Properties predicted by machine learning for real and hypothetical materials.

Within ML-r2SCAN, HfO₂ with a crystalline Nb₃AlN₄ metal gate, with 2 O/nm² at the interface (remark: a learned potential made the glass; this method failed a lab check) is found to have an effective work function of 3.9 eV. Within ML-r2SCAN, the tetragonal Ga₂O₁₀Sn₆(1 0 1) surface (I4/m) is found to have an ionization energy of 5.1 eV. monoclinic Br₂Cl₄Cs₂W (C2) was studied in ML-r2SCAN+U+rVV10, where its mean electron mass equals 6 m_e. Within ML-r2SCAN+rVV10, amorphous silicon-carbon (28 at.% Si and 72 at.% C, 2.826 g/cc) (remark: a learned potential made the glass) is found to have a formation energy of 0.5 eV/atom.